ML-r2SCAN on a learned potential's paths predicts that H hopping between interstitial positions in PrHF10Al2 in P21/m (ion charge: 1, path: the easiest) has an E_m of 0.33 eV.